crystal & space group & functional & result \\
\hline
Ca$_2$MgIn$_{11}$Pd$_2$Au$_2$ & P6$_3$mc & ML-r2SCAN meta-GGA & volume 24 Å³/atom \\
Sr3O2F2 & C2/m & ML-r2SCAN+rVV10 shifted to the HSE06 gap & birefringence at long wavelengths 0.03 \\
Sr$_4$PtAu & P4/mmm & ML-r2SCAN meta-GGA & states at Fermi level 0.48 per eV per atom \\
GeNi2Sn4 & R-3m & ML-r2SCAN meta-GGA & reflectance (550 nm) 64 % \\